{"formula": "Cu1 S4 Sb2", "sg": "No. 227", "case": "(111) slab", "xc": "ML-r²SCAN", "work function Φ [eV]": 4.72}
{"formula": "glassy Te-Se-Ge (45 at.% Se and 9 at.% Ge, balance Te)", "xc": "ML-r²SCAN with HSE06's shift", "remark": "a learned potential made the glass; this method failed a lab check", "estimated Tauc bandgap E_g [eV]": 0.84}